Machine-learning estimates, not calculations

1. rhombohedral SrCN2(11-20)/hexagonal SrAs(10-10) junction: ML-predicted r2SCAN+rVV10 work per unit area to separate the interface into two free surfaces 0.79 J/m²
2. I-42d AgInS2(101) on F-43m LiAlGe(110): ML-predicted r2SCAN+rVV10 work per unit area to separate the interface into two free surfaces 1.22 J/m²
3. tetragonal PrOCl(001)/cubic CsH(100) junction: ML-predicted r2SCAN+rVV10 work per unit area to separate the interface into two free surfaces 0.18 J/m²
4. Pm-3m Ti3AlN(100) on Cmcm YGe(010): ML-predicted r2SCAN+rVV10 work per unit area to separate the interface into two free surfaces 3.71 J/m²
5. orthorhombic IrSi(010)/hexagonal Ho(0001) junction: ML-predicted r2SCAN+rVV10 work per unit area to separate the interface into two free surfaces 4.03 J/m²
6. tetragonal HfO2(101)/hexagonal ZnO(10-10) junction: ML-predicted r2SCAN+rVV10 work per unit area to separate the interface into two free surfaces 1.41 J/m²
7. cubic K2Pt(111)/tetragonal NaMgAs(101) junction: ML-predicted r2SCAN+rVV10 work per unit area to separate the interface into two free surfaces 0.73 J/m²
8. cubic TiC(100)/tetragonal BaTiO3(100) junction: ML-predicted r2SCAN+rVV10 (remark: this method failed a lab check: work of separation) work per unit area to separate the interface into two free surfaces 1.42 J/m²
9. β-W(111)/orthorhombic LaOS(110) junction: ML-predicted r2SCAN+rVV10 (remark: this method failed a lab check: work of separation) work per unit area to separate the interface into two free surfaces 2.65 J/m²
10. R-3m RbTbSe2(0001) on I-42m Cu2HgSiTe4(110): ML-predicted r2SCAN+rVV10 work per unit area to separate the interface into two free surfaces 0.33 J/m²
11. P42/mnm RuO2(110) on Fm-3m VN(100): ML-predicted r2SCAN+rVV10 work per unit area to separate the interface into two free surfaces 2.16 J/m²
12. I-42d CdGeAs2(101) on I4/mmm Ba2ZnN2(110): ML-predicted r2SCAN+rVV10 work per unit area to separate the interface into two free surfaces 0.81 J/m²
13. Fm-3m Co2FeAl(110) on I-42d CuInS2(110): ML-predicted r2SCAN+rVV10 (remark: this method failed a lab check: work of separation) work per unit area to separate the interface into two free surfaces 1.8 J/m²
14. hcp Os(0001)/palmierite-type Ba3V2O8(01-12) junction: ML-predicted r2SCAN+rVV10 (remark: this method failed a lab check: work of separation) work per unit area to separate the interface into two free surfaces 0.88 J/m²
15. Fm-3m PtIn2(111) on P6/mmm ZrB2(10-11): ML-predicted r2SCAN+rVV10 work per unit area to separate the interface into two free surfaces 1.94 J/m²
16. L21 Co2FeAl(100)/hexagonal BaAgP(10-10) junction: ML-predicted r2SCAN+rVV10 (remark: this method failed a lab check: work of separation) work per unit area to separate the interface into two free surfaces 2.26 J/m²
17. cubic TbHg(100)/ZrSi2-type HfGe2(010) junction: ML-predicted r2SCAN+rVV10 work per unit area to separate the interface into two free surfaces 3.12 J/m²
18. Cmce BaSiN2(010) on Pnma GeSe(001): ML-predicted r2SCAN+rVV10 work per unit area to separate the interface into two free surfaces 0.44 J/m²
19. fcc Pt(100)/tetragonal BaCu2O2(001) junction: ML-predicted r2SCAN+rVV10 (remark: this method failed a lab check: work of separation) work per unit area to separate the interface into two free surfaces 1.86 J/m²
20. Zr(0001) on MoN(10−10) (δ-MoN structure): ML-predicted r2SCAN+rVV10 (remark: this method has passed no lab check, and failed one on pairs that react) reversible work per unit area to separate the interface into two free surfaces 4.18 J/m²
21. hexagonal Ti2AlC(0001)/rhombohedral Ga2O3(01-12) junction: ML-predicted r2SCAN+rVV10 (remark: this method failed a lab check: work of separation) work per unit area to separate the interface into two free surfaces 4.19 J/m²
22. hexagonal Hf5Si3(10-10)/B2 HoMg(110) junction: ML-predicted r2SCAN+rVV10 work per unit area to separate the interface into two free surfaces 2.94 J/m²
23. I4/mmm TiAl3(101) on P63/mmc Pm(0001): ML-predicted r2SCAN+rVV10 work per unit area to separate the interface into two free surfaces 2.69 J/m²
24. TiO2(100) (P42/mnm)/rhombohedral LaAlO3(10-14) junction: ML-predicted r2SCAN+rVV10 work per unit area to separate the interface into two free surfaces 2.39 J/m²
25. Pm-3m TbMg(100) on Fd-3m Si(110): ML-predicted r2SCAN+rVV10 (remark: this method failed a lab check: work of separation) work per unit area to separate the interface into two free surfaces 3.05 J/m²
26. BeAl2O4(101)/Sb(0001) interface: ML-predicted r2SCAN+rVV10 (remark: this method failed a lab check: a work of adhesion's change between two substrates) reversible work per unit area to separate the interface into two free surfaces 0.39 J/m²
27. Fd-3m MgIn2S4(100) on I41/a HfGeO4(001): ML-predicted r2SCAN+rVV10 work per unit area to separate the interface into two free surfaces 0.35 J/m²
28. C49 ZrSi2(021)/tetragonal TaO2(100) junction: ML-predicted r2SCAN+rVV10 work per unit area to separate the interface into two free surfaces 1.4 J/m²
29. Fm-3m LaSe(100) on P63/mmc Zr(0001): ML-predicted r2SCAN+rVV10 work per unit area to separate the interface into two free surfaces 1.78 J/m²
30. monoclinic NbSe3(10-1)/monoclinic Zn3Mo2O9(001) junction: ML-predicted r2SCAN+rVV10 (remark: this method failed a lab check: work of separation) work per unit area to separate the interface into two free surfaces 0.28 J/m²
31. tetragonal Si3Ge(110) [diamond structure (100)]/cubic RuS2(100) junction: ML-predicted r2SCAN+rVV10 work per unit area to separate the interface into two free surfaces 2.15 J/m²
32. α-Th(100)/bcc Na(110) junction: ML-predicted r2SCAN+rVV10 work per unit area to separate the interface into two free surfaces 0.86 J/m²